Machine-learning estimates, not calculations

Task: estimate the ML-predicted r2SCAN+rVV10 result for Tl2PtCl6(100) (Fm-3m) with an Ag2BaSnS4(001) (I222) overlayer.
Answer: work of separation 0.4 J/m²

Q: What does ML-predicted r2SCAN+rVV10 give for MgTiO3(01-12) (R-3) with a HfO2(100) (P4_2/nmc) overlayer?
A: The work of separation is 2.27 J/m².

Task: estimate the ML-predicted r2SCAN+rVV10 result for RbNdO2(0001) (R-3m) with a Tl(0001) (P6_3/mmc) overlayer (remark: this method failed a lab check: work of separation).
Answer: work of separation 0.44 J/m²

Q: What does ML-predicted r2SCAN+rVV10 give for Al3Sc(111)/Mo-ended Mo3Si(001) (remark: this method has passed no lab check, and failed one on pairs that react)?
A: The work of separation is 3.1 J/m².

Q: What does ML-predicted r2SCAN+rVV10 give for NbGa3(101) (I4/mmm) with a Mo5Si3(100) (I4/mcm) overlayer?
A: The work of separation is 3.7 J/m².

Q: What does ML-predicted r2SCAN+rVV10 give for YNi2(100) (Fd-3m) with a NbP(001) (I4_1md) overlayer?
A: The work of separation is 3.61 J/m².

Task: estimate the ML-predicted r2SCAN+rVV10 result for HfRu(110) (Pm-3m) with a CoSi2(110) (Fm-3m) overlayer.
Answer: work of separation 4.12 J/m²

Task: estimate the ML-predicted r2SCAN+rVV10 result for AlGaN2(100) (Pmc2_1) [wurtzite (11-20)] with a LaRhO3(110) (Pnma) overlayer.
Answer: work of separation 2.13 J/m²

Task: estimate the ML-predicted r2SCAN+rVV10 result for SrSn(010) (Cmcm) with a Li(110) (Im-3m) overlayer.
Answer: work of separation 0.73 J/m²

Q: What does ML-predicted r2SCAN+rVV10 give for PtTe2(0001) (P-3m1) with a Pd2Si(0001) (P-62m) overlayer?
A: The work of separation is 1.3 J/m².

Q: What does ML-predicted r2SCAN+rVV10 give for KErTe2(10-14) (R-3m) with a SrSi6N8(100) (Imm2) overlayer?
A: The work of separation is 1.22 J/m².

Task: estimate the ML-predicted r2SCAN+rVV10 result for BaTiF6(10-10) (R-3m) with a HfRu(100) (Pm-3m) overlayer (remark: this method failed a lab check: work of separation).
Answer: work of separation 1.29 J/m²

Task: estimate the ML-predicted r2SCAN+rVV10 result for CaBr2(010) (Pnnm) with a NbAs(101) (I4_1md) overlayer (remark: this method failed a lab check: work of separation).
Answer: work of separation 0.64 J/m²

Q: What does ML-predicted r2SCAN+rVV10 give for P63/mmc Zr3Al3C5(0001) on Fm-3m Pt(100)?
A: The work of separation is 4.95 J/m².

Q: What does ML-predicted r2SCAN+rVV10 give for Ca(001) on Ca-ended CaZrO3(010) (orthorhombic perovskite structure) (remark: this method failed a lab check: a work of adhesion's change between two substrates)?
A: The work of separation is 0.86 J/m².

Q: What does ML-predicted r2SCAN+rVV10 give for ZnS(110) (F-43m) with a Mo2GaC(10-10) (P6_3/mmc) overlayer (remark: this method failed a lab check: work of separation)?
A: The work of separation is 0.69 J/m².